Estimated by a model fitted to DFT

* baddeleyite-type HfO2, La(Hf)–Hf(i) pair: ML-predicted HSE06 hybrid DFT (remark: shallow levels aren't counted) (-/2-) thermodynamic transition level above the valence band edge 5.46 eV
* α-Al2O3 (R-3c), F(O)–Li(Al) pair: estimated HSE06 hybrid DFT (remark: shallow levels aren't counted) (2+/+) thermodynamic transition level above the valence band edge 0.31 eV
* 4H-SiC (P63mc), Ti on Si's site next to interstitial Co: ML-HSE06 hybrid DFT (remark: shallow levels aren't counted) (0/-) thermodynamic transition level above the valence band edge 2.78 eV